crystal & theory & remark & separation energy per unit area [J/m^2] \\
\hline
bilayer Ti2PSe2 & ML-r2SCAN+rVV10 & this method failed a lab check & 0.374 \\